Estimates, from a fitted model

For each compound: ML-estimated band gap [eV]; ML-estimated energy of formation [eV atom⁻¹]; ML-estimated melting point [K]
Eu2TeO6: 3.1 -2.61 1837
CrP2PbS7: 1.4 -0.51 1079
CuSbPbS0.27Se2.73 (Pmn21): 0.9 -0.34 821
Zn17Ca12O29: 4.1 -2.40 1895
Fe0.2Si0.8: 0.44 -0.20 1333
ClLa2O9V2: 3.4 -2.91 1563
TmDyTe3: 0.77 -1.55 1711
Cs2AgBi0.64Sb0.36Br6 (Fm-3m): 2.1 -1.24 817